Estimates, from a fitted model

For each compound: ML-estimated shear modulus [GPa]; ML-estimated highest phonon frequency [cm⁻¹]
RbDy(NbO₄)₂: 37.7 942
B2Eu2O7Sr: 53 1151
BrF (bromine(I) fluoride): 6.0 485
P₀.₂₅Si₀.₇₅: 50 545
Ho₁.₉₄Ni₀.₀₆O₃: 67 630
KHf₃I₁₃: 6.4 207
ZrSi0.188C0.752: 134 636
AlMo₂: 112 370
Sr₀.₉₂Ni₄Sn₉.₈₆Sb₂.₁₄ (Im3̄): 39.8 211
MgCuSi₂S₆: 23.5 606
La₂Mg₃O₉As₇: 35.8 698
W₀.₈Te₀.₂O₃: 69 1023
Li2CdP2O7: 35.4 1165
CaTa₂F₁₂: 17.0 748
MoC (molybdenum monocarbide): 238 591
NbV0.8Pt0.2: 64 294
NbVSi (Im-3m): 116 457
Mo₂SnC: 77 619
SiRuC₂: 116 983
Y₂TeO₂: 43.4 496
DyTiRu₁₁: 106 300
Ni0.96Te0.04: 73 291
Cd₂Si₀.₇₉Sn₀.₁₈Ge₀.₀₂Sb₀.₀₁ (Fm3̄m): 27.0 245
Fe23C6: 68 665
Nb₅SiP₂: 114 466
Ga₀.₂₄₈Sn₀.₅₅₂Co₆.₃₂W₀.₈₈: 82 290
KCaF3: 28.1 376
CrZrO4: 95 770
Tb₂Te₄C: 20.1 502
K4Zn3F10: 31.9 436
NbSi₀.₀₄₈₂C₀.₉₁₅₈: 190 631
Co₀.₉₇Mn₀.₀₃O₂Li₂: 45.4 716